Estimates, from a fitted model

compound | ML-estimated elastic constant c12 [gigapascals]
Mo<sub>3</sub>Sb<sub>6.36</sub>Te<sub>0.64</sub>: 75
VMoSe: 90
Ni0.92Pt0.08: 150
Nb<sub>0.57</sub>Ge<sub>0.43</sub>: 120
CsBaF3: 23
Dy2Zr2O7: 100
AlPtTm: 90
La<sub>2</sub>Fe<sub>2</sub>Ce (I4/mmm, #139): 21
Ir<sub>0.67</sub>Ru<sub>0.33</sub>: 220
Na<sub>0.75</sub>Li<sub>2.25</sub>N: 32
Mo<sub>3</sub>Sb<sub>5.65</sub>Te<sub>1.35</sub>: 73
Na<sub>0.03</sub>K<sub>0.97</sub>Cl: 7.0
Nb<sub>3</sub>LiBrCl<sub>15</sub>: 6.6
In5Ge3: 39
Zr<sub>5</sub>Ge<sub>2.57</sub>Ru<sub>0.43</sub>: 90
Ce0.8Y0.2: 16
LiYF<sub>0.8</sub>Br<sub>3.2</sub>: 17
GeSe<sub>2</sub>O<sub>8</sub>: 32
In<sub>5</sub>Er<sub>3</sub>Rb<sub>4</sub>S<sub>14</sub>: 23
Mn<sub>0.9604</sub>Be<sub>0.0196</sub>Mg<sub>0.01</sub>Ca<sub>0.01</sub>CO<sub>3</sub>: 90
Ir<sub>0.32</sub>Os<sub>0.68</sub>: 240